At room temperature, Te₀.₄₁P₀.₅₉ has an ML-estimated second-order elastic constant C11 of 58 GPa. The ML-estimated elastic constant C11 exhibited by cubic Zr₀.₉₉Cr₂.₀₁ [Fd3̄m] is 165 GPa.